Surrogate-model predictions

The O interstitial and substitutional B on the Zr site on neighbouring sites in Hf0.5Zr0.5O2 in hafnia's polar orthorhombic form, with Hf and Zr in alternate (001) planes was studied in ML-HSE06 (remark: shallow levels aren't counted), where its E(-3/-5) − E_VBM equals 5.53 eV.
Within estimated HSE06, the 1NN complex of an extra H atom between lattice sites with the Ni interstitial in wurtzite AlN is found to have a E_B (neutral) of 1.52 eV.
Within ML-HSE06, a lithium atom at an interstitial site beside carbon in place of one silicon atom in α-quartz SiO2 is found to have a Fermi-level-dependent binding energy at the conduction band's bottom of 2.07 eV.
Within surrogate HSE06, O replacing a Ti atom paired with W replacing a Ti atom in rutile TiO2 is found to have a binding energy (positive if they attract) (O_Ti(-2) + W_Ti(+1) → O_Ti–W_Ti(-1)) of 0.73 eV.
A Cl interstitial defect complexed with a vanadium interstitial defect in c-elemental silicon was studied in ML-predicted hybrid DFT (HSE06), where its E_bind for Fermi level at the conduction band minimum (positive if bound) equals 1.41 eV.
The Co interstitial with charge +3 in Al2O3 [C2/m] (θ-phase) was studied in ML-predicted r2SCAN, where its migration barrier equals 1.39 eV.
Within estimated HSE06, O on the N site paired with Sr on the Si site in orthorhombic Si2N2O (remark: shallow levels aren't counted) is found to have a ε(+1/0) above the valence band maximum of 1.12 eV.
Within surrogate HSE06, Ba substituting for Hf next to the C interstitial in monoclinic HfO2 is found to have a neutral complex dissociation energy of 4.68 eV.
Within surrogate HSE06, B on C's site next to Sb on C's site in diamond (C) is found to have a binding energy (positive if they attract) (Fermi level at the valence band's top) of 1.6 eV.
Within ML-HSE06, C on P's site next to Zr on In's site in zinc-blende InP is found to have a complex binding energy for total charge 0 of 0.42 eV.
Within surrogate HSE06, the Cl_As-Cl_i complex in zinc-blende GaAs [F-43m] (remark: shallow levels aren't counted) is found to have a E(+1/-1) − E_VBM of 1.27 eV.
Within ML-predicted HSE06, the 1NN complex of a vacancy on the N sublattice with Fe at a site normally held by Si in β-Si3N4 is found to have a binding energy (Fermi level at mid-gap) of 2.55 eV.
The +2 state of Pd in interstitial configuration in BeO (wurtzite) was studied in estimated HSE06, where its migration barrier equals 1.56 eV.
The nearest-neighbour configuration of the S_Si substitutional defect and Ga occupying one Si site in 4H-SiC was studied in ML-HSE06, where its binding energy (positive if they attract) (Fermi level at the valence band's top) equals 0.82 eV.
Zinc on the magnesium site next to interstitial sodium in rock-salt MgO was studied in ML-estimated HSE06, where its energy gain upon Zn_Mg(-1) + Na_i(+1) → Zn_Mg–Na_i(0) equals 0.84 eV.
Within ML-estimated HSE06, the B_Si-Ca_Si complex in zircon (ZrSiO4) is found to have a binding energy (positive if they attract) (between neutral defects) of 1.58 eV.
Within surrogate HSE06, indium in place of one boron atom next to nitrogen on the arsenic site in cubic BAs [F-43m] (remark: shallow levels aren't counted) is found to have a 0/-1 level relative to the VBM of 1.61 eV.
Within ML-HSE06, Cd substituting for Zr adjacent to the C_O substitutional defect in monoclinic ZrO2 (remark: shallow levels aren't counted) is found to have a transition level above valence band (+1/0) of 3.43 eV.
Al replacing an In atom next to Be in place of one In atom in bixbyite In2O3 was studied in surrogate HSE06, where its charge-neutral pair binding energy equals 0.15 eV.
Within estimated HSE06, a vacant As site paired with one F atom in an interstitial position at nearest-neighbour distance in zinc-blende AlAs is found to have a binding energy of the complex formed via v_As(0) + F_i(-1) → v_As–F_i(-1) of 1.33 eV.
Within ML-HSE06, a complex of a K_B substitution and a Li_i interstitial in h-BN is found to have a charge-conserving binding energy for K_B(0) + Li_i(+1) → K_B–Li_i(+1) of 1.81 eV.
Within ML-HSE06, the 1NN complex of one Cd atom in place of a host Zn atom with a single Cr interstitial in wurtzite ZnO is found to have a pair binding energy at total charge 0 of 0.24 eV.
Within estimated HSE06, a Zr atom occupying a Ge site paired with interstitial C in rutile GeO2 (remark: shallow levels aren't counted) is found to have a +4/+2 level, VBM-referenced of 1.38 eV.
Within estimated HSE06, one Ag atom in place of a host Ga atom immediately neighbouring C at a site normally held by O in monoclinic Ga2O3 is found to have a binding energy (positive if they attract) (Ag_Ga(-2) + C_O(+4) → Ag_Ga–C_O(+2)) of 3.88 eV.